Machine-learning estimates, not calculations

formula  space group  case  functional  result
bulk 2H-tungsten disulfide  -  selenium diffusing interstitially, neutral  estimated HSE06 hybrid DFT  migration barrier 0.91 eV
zinc-blende boron arsenide  -  vacancy-assisted diffusion of substitutional titanium on boron sites, -1 charge state  ML-predicted r2SCAN meta-GGA  migration barrier 3.63 eV
Ge (germanium)  -  Cr_i–B_Ge pair  ML-estimated HSE06 hybrid DFT  binding energy (positive if they attract) (B_Ge(-1) + Cr_i(+1) → B_Ge–Cr_i(0)) 0.44 eV
β-Si3N4  P63/m  interstitial Li next to interstitial Na  ML-HSE06 hybrid DFT  binding energy (positive if they attract) (Li_i(-1) + Na_i(-1) → Li_i–Na_i(-2)) 0.23 eV
3C-silicon carbide  -  F_i–Zn_C pair  ML-HSE06 hybrid DFT  binding energy (positive if they attract) (between neutral defects) 2.44 eV
CaF2 (calcium fluoride)  Fm-3m  Vac_F–N_F pair  surrogate HSE06 hybrid DFT  binding energy (positive if they attract) (N_F(-2) + v_F(+1) → N_F–v_F(-1)) 1.8 eV
rutile germania  P4_2/mnm  Si_Ge–Mg_Ge pair  estimated HSE06 hybrid DFT  binding energy (positive if they attract) (Mg_Ge(-2) + Si_Ge(0) → Mg_Ge–Si_Ge(-2)) 0.11 eV
CdTe (cadmium telluride)  -  sulfur diffusing interstitially, neutral  ML-r2SCAN meta-GGA  migration barrier 0.55 eV